Machine-learning estimates, not calculations

[surrogate HSE06] AlN, Fe–Zr defect pair (FeAl–ZrAl): E_bind for neutral defects (positive = bound) = 2.08 eV
[ML-predicted HSE06] InGaZnO4 (space group P2/m), Ge on In's site next to Mn on Ga's site, an ordered alloy (remark: shallow levels aren't counted): (+2/+1) CTL above the VBM = 0.83 eV
[estimated HSE06] α-Al2O3, Sb–vacancy defect pair (SbAl–VO): E_bind for Sb_{Al}[+1] + V_{O}[0] → (Sb_{Al}-V_{O})[+1] (positive = bound) = 2.51 eV
[ML-predicted r²SCAN] tetragonal SnO (space group P4/nmm, #129), Zr_{i} migration, tetragonal, net charge +4: migration barrier = 1.37 eV
[ML-estimated HSE06] GaN, Nb–W defect pair (NbGa–WGa) (remark: shallow levels aren't counted): (+1/0) CTL above the VBM = 2.8 eV
[estimated HSE06] 2H-MoS2, Hf–Y defect pair (HfMo–YMo): E_bind for neutral defects (positive = bound) = 0.33 eV
[ML-HSE06] bixbyite Y2O3, C–Ge defect pair (CO–GeY): E_bind for C_{O}[-2] + Ge_{Y}[-1] → (C_{O}-Ge_{Y})[-3] (positive = bound) = 0.68 eV
[ML-r²SCAN] tetragonal HfSiO4 (space group I41/amd, #141), Ar_{i} migration, zircon-type, doubly negative: migration barrier = 0.62 eV
[surrogate r²SCAN] AlAs, migration of the Lu_{Al}–V_{Al} pair, triply negative: migration barrier = 2.11 eV
[ML-predicted HSE06] HfO2 (space group Pca21), Be on Hf's site next to C on O's site: E_bind for E_F at the CBM (positive = bound) = -0.68 eV
[ML-predicted HSE06] cubic In2O3, Mn–H defect pair (Mn_{In}–H_{i}) (remark: shallow levels aren't counted): (+3/+2) CTL above the VBM = 0.17 eV
[surrogate HSE06] tetragonal SrTiO3 (space group I4/mcm), Sb on Ti's site next to Y on Ti's site: E_bind for neutral defects (positive = bound) = 2.95 eV
[ML-r²SCAN] monoclinic ZrO2 (space group P21/c, #14), Cl_{i} migration, monoclinic, triply positive: migration barrier = 2.11 eV
[ML-HSE06] alpha-quartz SiO2 (space group P3221, #154), H–K defect pair (H_{i}–K_{i}): E_bind for E_F at the VBM (positive = bound) = -0.99 eV
[ML-estimated HSE06] cubic diamond (C), pair made of an interstitial N atom and an interstitial vanadium atom: E_bind for E_F at the CBM (positive = bound) = 2.44 eV
[ML-predicted HSE06] Si, Li–Sb defect pair (LiSi–SbSi): E_bind for Li_{Si}[0] + Sb_{Si}[+1] → (Li_{Si}-Sb_{Si})[+1] (positive = bound) = 0.72 eV
[estimated HSE06] anatase (TiO2), La–Mg defect pair (LaTi–MgTi): E_bind for La_{Ti}[-1] + Mg_{Ti}[-2] → (La_{Ti}-Mg_{Ti})[-3] (positive = bound) = -0.13 eV
[ML-predicted HSE06] β-Ga2O3 (space group C2/m), Lu on Ga's site next to interstitial N (remark: shallow levels aren't counted): (0/-1) CTL below the CBM = 1.5 eV
[estimated r²SCAN] rhombohedral YOF (space group R-3m, #166), migration of the Ta_{Y}–V_{Y} pair, rhombohedral, singly negative: migration barrier = 3.51 eV
[ML-predicted HSE06] A-La2O3, Si–H defect pair (Si_{La}–H_{i}) (remark: shallow levels aren't counted): (+2/0) CTL above the VBM = 3.14 eV
[estimated r²SCAN] Ge, Co_{i} migration, doubly positive: migration barrier = 0.4 eV
[ML-HSE06] monoclinic HfZrO4 (space group Pc, #7), hafnium divacancy (VHf–VHf), compositionally ordered alloy: E_bind for V_{Hf}[-2] + V_{Hf}[-2] → (V_{Hf}-V_{Hf})[-4] (positive = bound) = 1.05 eV
[ML-estimated HSE06] ceria (CeO2) (space group Fm-3m, #225), B–Zr defect pair (BCe–ZrCe): E_bind for B_{Ce}[+1] + Zr_{Ce}[+1] → (B_{Ce}-Zr_{Ce})[+2] (positive = bound) = 0.58 eV
[estimated r²SCAN] cubic Y3Al5O12 (space group Ia-3d, #230), Hf_{i} migration, garnet, net charge +4: migration barrier = 1.74 eV